* 1L-WSSe (S side down) contacted by HfSiS: ML-r2SCAN+rVV10 unrelaxed work of separation W<sub>sep</sub> 0.3 J/m^2
* monolayer MoSSe (Se side down) on MoSi2(110): ML-r2SCAN+rVV10 unrelaxed work of separation W<sub>sep</sub> 0.8 J/m^2
* Nb3Cd (P4/mmm), (110) surface: ML-DFT-r2SCAN WF 4.4 eV
* C<sub>3</sub>H<sub>16</sub>F<sub>7</sub>N (P6<sub>3</sub>, No. 173): ML-r2SCAN+rVV10 electron band mass 0.8 m_0
* TaTcZn (Ima2, No. 46): ML-DFT-r2SCAN shear modulus of elasticity 99 GPa
* GaSb (P6<sub>3</sub>/mmc, No. 194), Ga and Sb on each other's sites, charge: 0: ML-DFT-r2SCAN energy cost of swapping two nearby atoms 0.9 eV
* ClH<sub>2</sub>MgO<sub>6</sub>RbSe<sub>2</sub> (P2/c, No. 13): ML-DFT-HSE06 predicted energy gap 6.1 eV
* FeP<sub>2</sub> (001) with a Ti<sub>3</sub>Al (0001) overlayer: ML-r2SCAN+rVV10 with HSE06 band edges (remark: this method failed a lab check) φ<sub>Bn</sub> 0.8 eV